ordered BaZr₀.₇₅Ti₀.₂₅O₃ in No. 160; ML-HSE06; optical dielectric constant 4.38
monolayer ZrS3 on Nb2CS2; ML-r²SCAN+rVV10 with HSE06 band edges (remark: this method failed a lab check); Schottky barrier height for electrons 1.04 eV
amorphous Sb68Ta28Y4 oxynitride with 17% N; an ML model of a learned potential; mass density (ρ) 5.75 g/cm³
Ga6 Mg9 Na8 P16 Si1 in No. 1; ML-r2SCAN; ε∞ (r2SCAN) 7.02
amorphous Pb56K44 oxide; ML-r²SCAN+rVV10 (remark: a learned potential made the glass); modulus of elasticity 27.4 GPa
Al16N8I13Br11 in P1; ML-r2SCAN; estimated E_gap 2.78 eV
lanthanum rhenium nitride (La₃Re₂N) in No. 213, (221)-oriented surface; ML-r2SCAN; surface energy γ 1.03 J m⁻²
niobium titanium nitride (Nb₂TiN) in No. 194, (101̄3)-oriented surface; ML-r2SCAN; workfunction 3.95 eV
NaSH in P4/nmm; ML-HSE06; estimated E_gap 4.25 eV
cesium manganese indium fluoride (CsMnInF₆) in No. 74; ML-HSE06; estimated E_gap 3.43 eV
Sc₃InN(100) [Pm3̄m]/SnSe₂(0001) [P3̄m1] junction; ML-r²SCAN+rVV10 (remark: this method failed a lab check); work of separation per unit area 2.79 J m⁻²
O12 P3 Sr2 V1 in No. 162; ML-r2SCAN; optical dielectric constant 3.72
potassium palladium iodide (K₂PdI₄) in No. 123; ML-r2SCAN; ε∞ (r2SCAN) 3.74
AgScP2S6 in P-31c, F on S's site, in the growth that favours it most; ML-r²SCAN+rVV10 with HSE06 band edges (remark: further charges may be stable); formation energy with the Fermi level at midgap 1.40 eV
Ba3 Ge2 O8 Sn1(112̄0) slab in No. 164; ML-r2SCAN; ionization potential (IP) 5.05 eV
MgTe(112̄0) [P6₃mc]/WSe₂(0001) [P6₃/mmc] heterojunction; ML-r²SCAN+rVV10 with HSE06 band edges; valence band offset Ev(MgTe) − Ev(WSe₂) -0.81 eV